Estimated by a model fitted to DFT

crystal	theory	remark	work of separation [J/m²]
CaAg(010) [Cmcm]/VTc(100) [Pm-3m] interface	surrogate r2SCAN+rVV10	-	2.56
LuPd(100) [Pm-3m]/TaN(10-10) [P-6m2] interface	surrogate r2SCAN+rVV10	-	3.31
LaBi(100) [Fm-3m]/MoP2(010) [Cmc21] interface	surrogate r2SCAN+rVV10	-	1.23
CoPt(101) [P4/mmm]/Rb2O(110) [Fm-3m] interface	surrogate r2SCAN+rVV10	this method failed a lab check: work of separation	0.87